Estimated by a model fitted to DFT

[ML-estimated r2SCAN+rVV10] Ba(110)/zircon-type YVO4(100) interface (remark: this method failed a lab check: a work of adhesion's change between two substrates): reversible work per unit area to separate the interface into two free surfaces = 1.23 J/m²
[ML-estimated r2SCAN+rVV10] film of Fm-3m Rh(110) on Pnnm InS(100) (remark: this method failed a lab check: work of separation): work per unit area to separate the interface into two free surfaces = 2.34 J/m²